According to ML-r²SCAN, a Zr3Zn gate electrode on a-ZrO2 (remark: a learned potential made the glass) has a work of separation W_sep without relaxation of 3.8 J m⁻².
At the ML-r²SCAN level, a Ti3Nb gate electrode on a-Al2O3, with 4.5 O/nm² at the interface (remark: a learned potential made the glass) shows a work of separation W_sep without relaxation of 2.9 J m⁻².
According to ML-r²SCAN, a largely disordered RuTa gate electrode on a-HfSiO4 (remark: a learned potential made the glass) has a work of separation W_sep without relaxation of 2.6 J m⁻².
At the ML-r²SCAN level, a crystalline WZrN2 gate electrode on a-SiO2 (remark: a learned potential made the glass) shows a work of separation W_sep without relaxation of 0.8 J m⁻².
At the ML-r²SCAN level, a Ni3Cr gate electrode on a-Al2O3 (remark: a learned potential made the glass) shows a work of separation W_sep without relaxation of 1.6 J m⁻².
At the ML-r²SCAN level, a CoMg gate electrode on a-HfO2 (remark: a learned potential made the glass) shows a work of separation W_sep without relaxation of 1.9 J m⁻².
At the ML-r²SCAN level, an In3Ru gate electrode on a-HfO2 (remark: a learned potential made the glass) shows a work of separation W_sep without relaxation of 0.5 J m⁻².
According to ML-r²SCAN, a Ru3Cr gate electrode on a-ZrO2 (remark: a learned potential made the glass) has a work of separation W_sep without relaxation of 2.3 J m⁻².
At the ML-r²SCAN level, a crystalline W3HfC4 gate electrode on a-HfSiO4 (remark: a learned potential made the glass) shows a work of separation W_sep without relaxation of 1.2 J m⁻².
At the ML-r²SCAN level, a Ru3Tl gate electrode on a-HfO2 (remark: a learned potential made the glass) shows a work of separation W_sep without relaxation of 0.6 J m⁻².
According to ML-r²SCAN, a Pb3Mg gate electrode on a-HfO2 (remark: a learned potential made the glass) has a work of separation W_sep without relaxation of 1.1 J m⁻².
At the ML-r²SCAN level, a crystalline MoOs gate electrode on a-SiO2 (remark: a learned potential made the glass) shows a work of separation W_sep without relaxation of 1.6 J m⁻².
At the ML-r²SCAN level, a largely disordered Ru3Pb gate electrode on a-Al2O3 (remark: a learned potential made the glass) shows a work of separation W_sep without relaxation of 0.8 J m⁻².
At the ML-r²SCAN level, crystalline Cr3Hf on amorphous Al2O3 (remark: a learned potential made the glass) shows a work of separation W_sep without relaxation of 3.7 J m⁻².
At the ML-r²SCAN level, an Al3Mo gate electrode on a-SiO2 (remark: a learned potential made the glass) shows a work of separation W_sep without relaxation of 0.6 J m⁻².
At the ML-r²SCAN level, a Sc3Cd gate electrode on a-HfO2 (remark: a learned potential made the glass) shows a work of separation W_sep without relaxation of 3.8 J m⁻².
According to ML-r²SCAN, an IrMn gate electrode on a-SiO2 (remark: a learned potential made the glass) has a work of separation W_sep without relaxation of 1.0 J m⁻².
At the ML-r²SCAN level, a crystalline Ir gate electrode on a-HfSiO4 (remark: a learned potential made the glass) shows a work of separation W_sep without relaxation of 0.7 J m⁻².
According to ML-r²SCAN, a HfSb gate electrode on a-SiO2 (remark: a learned potential made the glass) has a work of separation W_sep without relaxation of 0.4 J m⁻².
At the ML-r²SCAN level, crystalline CrTa on amorphous HfO2 (remark: a learned potential made the glass) shows a work of separation W_sep without relaxation of 3.4 J m⁻².
According to ML-r²SCAN, a crystalline Zn3TaN4 gate electrode on a-HfO2 (remark: a learned potential made the glass) has a work of separation W_sep without relaxation of 2.3 J m⁻².
According to ML-r²SCAN, La3Pb on amorphous Al2O3 (remark: a learned potential made the glass) has a work of separation W_sep without relaxation of 2.7 J m⁻².
According to ML-r²SCAN, HfNi on amorphous ZrO2 (remark: a learned potential made the glass) has a work of separation W_sep without relaxation of 3.8 J m⁻².
At the ML-r²SCAN level, W3Ru on amorphous Al2O3 with 2 O/nm² between them (remark: a learned potential made the glass) shows a work of separation W_sep without relaxation of 2.3 J m⁻².
According to ML-r²SCAN, a WTa gate electrode on a-Al2O3 (remark: a learned potential made the glass) has a work of separation W_sep without relaxation of 2.9 J m⁻².
At the ML-r²SCAN level, a crystalline Ti3Tl gate electrode on a-Al2O3, with 2 O/nm² at the interface (remark: a learned potential made the glass) shows a work of separation W_sep without relaxation of 2.8 J m⁻².
According to ML-r²SCAN, a crystalline AlTa gate electrode on a-ZrO2 (remark: a learned potential made the glass) has a work of separation W_sep without relaxation of 3.1 J m⁻².
At the ML-r²SCAN level, MnW on amorphous HfO2 with 2 O/nm² between them (remark: a learned potential made the glass) shows a work of separation W_sep without relaxation of 3.1 J m⁻².
According to ML-r²SCAN, an OsAu gate electrode on a-SiO2 (remark: a learned potential made the glass) has a work of separation W_sep without relaxation of 0.1 J m⁻².
At the ML-r²SCAN level, largely disordered AgPb on amorphous ZrO2 with 7 O/nm² between them (remark: a learned potential made the glass) shows a work of separation W_sep without relaxation of 2.8 J m⁻².
At the ML-r²SCAN level, a FeCa gate electrode on a-SiO2 (remark: a learned potential made the glass) shows a work of separation W_sep without relaxation of 2.4 J m⁻².
At the ML-r²SCAN level, a CoPt gate electrode on a-HfO2 (remark: a learned potential made the glass) shows a work of separation W_sep without relaxation of 1.8 J m⁻².